# Properties predicted by machine learning for possibly hypothetical materials (not calculations)

1. V3Fe8Ge2As2P2 (P-62m), (30-32) surface: an ML model of the study of adsorption in HSE06+D4 (starting from r²SCAN's structures) ΔE_ads of H (HSE06-D4) -0.99 eV
2. cubic Pt6BeLi (111) surface (Fm-3m, #225): ML-r²SCAN CO adsorption energy (r2SCAN) -2.09 eV
3. triclinic Co4SiSn (011) surface (P1, #1): ML-RPBE RPBE-calculated sulfur adsorption energy ΔE_S* -1.44 eV
4. orthorhombic Al2Hf (110) surface (Cmmm, #65): an ML model of the study of adsorption in HSE06 (starting from r²SCAN's structures) E_ad of H using HSE06 -0.65 eV
5. HfSb (P63/mmc), (0001) surface: ML-RPBE RPBE-calculated hydrogen adsorption energy ΔE_H* -0.97 eV
6. orthorhombic InY3O7 (010) surface (Cmcm, #63): an ML model of the study of adsorption in HSE06 (starting from r²SCAN's structures) E_ad of O using HSE06 2.55 eV
7. tetragonal Ir2SrGeSi (110) surface (I4mm, #107): an ML model of the study of adsorption in HSE06+D4 (starting from r²SCAN's structures) ΔE_ads of H (HSE06-D4) -0.84 eV
8. orthorhombic PtNb3C (130) surface (Cmcm, #63): ML-RPBE RPBE-calculated nitrogen adsorption energy ΔE_N* -1.94 eV
9. orthorhombic Zn9Mg2Ba2Te7O6 (110) surface (Cmc2_1, #36): an ML model of the study of adsorption in HSE06+D4 (starting from r²SCAN's structures) ΔE_ads of H (HSE06-D4) 0.58 eV
10. La14ScAl (P4/mmm), (112) surface: ML-r²SCAN H2O adsorption energy (r2SCAN) -0.86 eV
11. orthorhombic TiPb3O5 (210) surface (Fmm2, #42): an ML model of the study of adsorption in HSE06+D4 (starting from r²SCAN's structures) E_ads of H2O (HSE06+D4) -0.82 eV
12. cubic NbInRa2O6 (100) surface (Fm-3m, #225): an ML model of the study of adsorption in HSE06+D4 (starting from r²SCAN's structures) E_ads of CO (HSE06+D4) -0.65 eV
13. Ti3TcNi2 (P4/mmm), (001) surface: an ML model of the study of adsorption in HSE06+D4 (starting from r²SCAN's structures) ΔE_ads of S (HSE06-D4) -3.79 eV
14. RaBe2P2 (I4/mmm), (001) surface: an ML model of the study of adsorption in HSE06 (starting from r²SCAN's structures) E_ad of H using HSE06 0.41 eV
15. tetragonal Co2TbGe2 (001) surface (I4/mmm, #139): ML-r²SCAN meta-GGA (r2SCAN) adsorption energy for *H -0.28 eV
16. tetragonal CoMn3 (110) surface (P4/mmm, #123): ML-r²SCAN meta-GGA (r2SCAN) adsorption energy for *N -1.40 eV
17. orthorhombic PdPt6Ni3As2Sb6 (010) surface (Cmcm, #63): ML-r²SCAN meta-GGA (r2SCAN) adsorption energy for *O 1.66 eV
18. monoclinic HfSc2BaO6 (001) surface (C2/c, #15): ML-r²SCAN meta-GGA (r2SCAN) adsorption energy for *O 2.69 eV
19. Cu3Ru4Sb12 (Im-3), (100) surface: ML-RPBE DFT-RPBE OH adsorption energy 0.19 eV
20. orthorhombic HgAgTi6 (001) surface (Pmma, #51): ML-r²SCAN meta-GGA (r2SCAN) adsorption energy for *H -1.18 eV
21. CrB-type CoTh (100) surface: ML-RPBE RPBE-calculated sulfur adsorption energy ΔE_S* -2.76 eV
22. trigonal CdSr2O3 (01-13) surface (P-3m1, #164): an ML model of the study of adsorption in HSE06 (starting from r²SCAN's structures) ΔE_ads(OH) at the HSE06 level 1.29 eV
23. triclinic Al24Pt9Ca4 (001) surface (P-1, #2): ML-RPBE DFT-RPBE COOH adsorption energy -1.13 eV
24. trigonal InTe4Pb (0001) surface (P-3m1, #164): an ML model of the study of adsorption in HSE06+D4 (starting from r²SCAN's structures) ΔE_ads of S (HSE06-D4) 0.66 eV